Estimated by a model fitted to DFT

We ran estimated HSE06 on mobile interstitial Ge in charge state 0 in Y3Al5O12 (Ia-3d) (garnet) and found that its hopping barrier for long-range diffusion is 0.61 eV.

We ran ML-predicted HSE06 on a nearest-neighbor pair of potassium replacing an indium atom and germanium replacing an indium atom in cubic In2O3 and found that its binding energy when E_F lies at the host's own trapped hole's level is 0.41 eV.

We ran ML-predicted HSE06 on interstitial As, q = +1 in HfO2 (monoclinic) and found that its kinetic barrier to long-range diffusion is 2.85 eV.

We ran ML-estimated HSE06 on the Fe_Zn-Cu_i complex in sphalerite ZnTe and found that its binding energy, neutral complex from neutral partners is 0.27 eV.

We ran estimated HSE06 on a complex of an extra, interstitial Be atom and a N_i interstitial in theta-Al2O3 (remark: shallow levels aren't counted) and found that its transition level above valence band (+3/+2) is 0.91 eV.

We ran ML-estimated HSE06 on the nearest-neighbour configuration of the Co interstitial and the K interstitial in silicon (remark: shallow levels aren't counted) and found that its transition level above valence band (+1/0) is 1.06 eV.

We ran estimated HSE06 on the Cd_B substitutional defect immediately neighbouring a single Ga atom replacing N in bulk hexagonal BN and found that its binding energy (positive if they attract) (between neutral defects) is 3.23 eV.

We ran surrogate HSE06 on the P-on-Si substitution paired with a single Na atom replacing Si at nearest-neighbour distance in low quartz (SiO2) and found that its energy released by the reaction Na_Si(0) + P_Si(+1) → Na_Si–P_Si(+1) is 1.36 eV.

When a nearest-neighbor pair of a W atom occupying an In site and Mg in place of one Ga atom in InGaZnO4 (P2/m) (an ordered alloy) is calculated with estimated HSE06 (remark: shallow levels aren't counted), the +2/+1 level, VBM-referenced is 2.33 eV.

We ran surrogate r2SCAN on vacancy-mediated Sn_Zr (V_Zr partner) with charge -4 in ZrO2 (tetragonal) and found that its migration barrier is 2.96 eV.

We ran ML-predicted HSE06 on the Re_Mo-Ta_Mo pair in 2H-MoS2 and found that its complex binding energy, Re_Mo(0) + Ta_Mo(-1) → Re_Mo–Ta_Mo(-1) is -0.06 eV.

When Sb on Ga's site next to a vacancy of Ga in ZB GaAs is calculated with ML-estimated HSE06, the binding energy (positive if they attract) (Sb_Ga(+2) + v_Ga(-2) → Sb_Ga–v_Ga(0)) is 1.3 eV.

We ran ML-predicted HSE06 on W on Si's site next to a vacancy of Zr in ZrSiO4 (I41/amd) and found that its association energy for W_Si(+2) + v_Zr(-4) → W_Si–v_Zr(-2) is 3.29 eV.

We ran estimated HSE06 hybrid DFT on Te on Ge's site next to interstitial vanadium (V, which isn't a vacancy) in diamond-cubic Ge (Fd-3m) and found that its binding energy (positive if they attract) (Te_Ge(+2) + vanadium_i(0) → Te_Ge–vanadium_i(+2)) is 0.27 eV.

When the +1 state of La atom at an interstitial site in AlAs (zinc-blende) is calculated with estimated HSE06, the migration barrier is 1.67 eV.

We ran ML-predicted r2SCAN on Mn hopping via vacancies in SiC (F-43m) (3C, on Si's site, paired with a vacancy of Si, charge +1) and found that its diffusion barrier is 5.86 eV.